Machine-learned estimates follow: all values approximate what the named method would give, and none is a calculation or measurement. Some random noise has been added.

The interstitial-to-cluster binding energy obtained with estimated HSE06 for a single N interstitial added to a monovacancy with four Te substituted in its first shell in Si (Fd-3m) (remark: all defects neutral) is about 1.2 eV.
Estimated HSE06 predicts the association energy (energy released on pairing, with all species neutral) for a complex of W at an interstitial site and substitutional Zn at nearest-neighbour separation in Ge (Fd-3m) to be about 1.58 eV.
Next is an extra O atom between lattice sites in the first coordination shell of an interstitial Au atom in bixbyite Y2O3, where estimated HSE06 puts the neutral binding energy (referenced to the two isolated neutral defects, positive if pairing is favoured) at 1.62 eV.
Based on estimated HSE06, the pair dissociation energy (energy needed to split the neutral pair into isolated neutral defects) for the first-neighbour pair formed by a single H atom replacing O and Cu at a site normally held by N in orthorhombic Si2N2O is estimated at 0.4 eV.
Question: For the Al(111)/SrF2(110) (fluorite structure) stack with 4.3e14 Si atoms per square centimetre between the layers (remark: this method failed a lab check: a work of adhesion's change between two substrates), what is the interfacial work of separation (both surfaces relaxed, impurity retained by the one that binds it more strongly) in estimated r2SCAN+rVV10? Answer: about 0.56 J/m².
Within the estimated r2SCAN+rVV10 approximation, the relaxed work of separation (impurity left on the energetically preferred surface) for the interface between Pd(001) and MoO2(100) (tugarinovite structure) containing an amount of S equivalent to 3/4 ML (remark: this method has passed no lab check, and failed one on pairs that react) takes the value 1.00 J/m².
If estimated HSE06 is used for Bi at a site normally held by Se and an added vanadium atom on top of the layer in adjacent positions in the monolayer MoSe2 lattice, the resulting defect-pair binding energy (all species neutral, positive for attraction) is 1.3 eV.
Note that the estimated HSE06 binding energy (neutral pair relative to its separate neutral parts, positive if bound) for a complex of the Li_W substitutional defect and the vanadium-on-W substitution at nearest-neighbour separation in monolayer WS2 is 0.9 eV.
If you need the pair dissociation energy (energy needed to split the neutral pair into isolated neutral defects) for the Zr interstitial next to the Na-on-Si substitution in Si, estimated HSE06 gives 3.0 eV.
The dopant segregation energy (positive if the dopant prefers the semiconductor interior to every interface site) for the Sb_Si substitutional defect at the interface of amorphous SiO2 on Si(001) (remark: an idealized interface; a learned potential made the glass), according to estimated r2SCAN, is -0.47 eV.
In the case of the nearest-neighbour pair of Ga substituting for Cu and Cu at an interstitial site in Cu2O (Pn-3m) (remark: all defects neutral), the defect-defect binding energy from estimated HSE06 is 1.13 eV.
The relaxed separation energy per unit area that estimated r2SCAN+rVV10 assigns to In(101) on RhSi(110) (FeSi structure) with B impurities at 1.1e15 cm⁻² trapped beneath the film (remark: this method has passed no lab check, and failed one on pairs that react) is 1.5 J/m².
Evaluating the work of separation for Ni(111) on VN(110) (rock salt structure) with 0.58 ML of O where the two meet (remark: this method has passed no lab check, and failed one on pairs that react) with estimated r2SCAN+rVV10 gives 1.1 J/m².
Here the binding energy (neutral pair relative to its separate neutral parts, positive if bound) for In2O3 with the Ti_i defect sitting right next to one Ag atom in an interstitial position is given by estimated HSE06 as 0.3 eV.
If you need the work of adhesion (energy per area to part the interface into relaxed surfaces, leaving the impurity where the energy is lower) for the Pd(111)/HfO2(210) (polar orthorhombic hafnia structure) interface with 7.0 C atoms per square nanometre (remark: not checked against measurements), estimated r2SCAN gives 0.71 J/m2.
Evaluating the cumulative binding energy for a vacancy decorated with two Bi and two In on adjacent substitutional sites in silicon (remark: all defects neutral) with estimated HSE06 gives 6.7 eV.
Our estimated r2SCAN estimate of the film-substrate work of separation (including relaxation, with the impurity remaining on the surface where it is more stable) for Rh(001)/ZnGa2O4(001) (spinel structure) with 2.9 F atoms per square nanometre between film and substrate (remark: not checked against measurements) is about 0.67 J/m2.
